According to ML-DFT (r2SCAN), orthorhombic Al₈Cu₃La₃ (Immm) has an ε2^inter(2 eV) of 28.4.
According to ML-DFT (r2SCAN), tetragonal In₂FeTaLa (I4̄m2) has an ε2^inter(2 eV) of 19.2.
At the ML-DFT (r2SCAN) level, orthorhombic YAlRe₂Te₂Pd₈ (Immm) shows an ε2^inter(2 eV) of 22.5.
At the ML-DFT (r2SCAN) level, tetragonal Pt₁₅Cu₄Ga₉AlSr₂ (P4̄m2) shows an ε2^inter(2 eV) of 17.5.
According to ML-DFT (r2SCAN), orthorhombic Nb₃Ga₁₃ (Amm2) has an ε2^inter(2 eV) of 31.7.
At the ML-DFT (r2SCAN) level, tetragonal AlPd₄Ca₂Sb₃ (P4̄m2) shows an ε2^inter(2 eV) of 8.5.
According to ML-DFT (r2SCAN), orthorhombic SnCuPd₂ (Pmmn) has an ε2^inter(2 eV) of 7.7.
At the ML-DFT (r2SCAN) level, orthorhombic Rh₂IrAl₆Zr₃ (Cmmm) shows an ε2^inter(2 eV) of 18.9.
At the ML-DFT (r2SCAN) level, trigonal Au₂Ni₂Mn (P3) shows an ε2^inter(2 eV) of 19.1.
According to ML-DFT (r2SCAN), tetragonal Cu₂SrP₂ (I4/mmm) has an ε2^inter(2 eV) of 14.4.
According to ML-DFT (r2SCAN), orthorhombic Rh₃SrGe₂ (Imma) has an ε2^inter(2 eV) of 17.4.
According to ML-DFT (r2SCAN), tetragonal InScGa₂ (P4/mmm) has an ε2^inter(2 eV) of 35.9.
At the ML-DFT (r2SCAN) level, rhombohedral Pt₄AgCuMg₈ (R3̄m) shows an ε2^inter(2 eV) of 12.3.
At the ML-DFT (r2SCAN) level, Ca5YAu6 (Immm) shows an ε2^inter(2 eV) of 3.47.
At the ML-DFT (r2SCAN) level, monoclinic AlLu₂La₄Si₂Sb₄As₈ (P2₁/m) shows an ε2^inter(2 eV) of 13.4.
According to ML-r²SCAN+rVV10, monoclinic GaY₄Pr₂Si₂Te₃ (C2/m) has an ε2^inter(2 eV) of 9.6.
At the ML-DFT (r2SCAN) level, Ti3Cu2In3 (P-62m) shows an ε2^inter(2 eV) of 19.6.
At the ML-DFT (r2SCAN) level, trigonal CaLa₉Si₁₁Ge₂Au₁₀ (P3m1) shows an ε2^inter(2 eV) of 17.3.
According to ML-DFT (r2SCAN), orthorhombic In₂Ga₂Sc₅ (Cmce) has an ε2^inter(2 eV) of 13.2.
According to ML-DFT (r2SCAN), orthorhombic Rh₆Ga₅MnMg₂Ca₂ (Fmmm) has an ε2^inter(2 eV) of 17.5.
According to ML-DFT (r2SCAN), tetragonal Ga₃AgZr₄ (P4/mmm) has an ε2^inter(2 eV) of 17.0.
At the ML-DFT (r2SCAN) level, Zr3Rh4 (I4/mmm) shows an ε2^inter(2 eV) of 16.7.
According to ML-DFT (r2SCAN), tetragonal Pd₂Hf₃ (P4/mbm) has an ε2^inter(2 eV) of 19.6.
At the ML-DFT (r2SCAN) level, trigonal InY₂Pt₃ (P3̄m1) shows an ε2^inter(2 eV) of 6.60.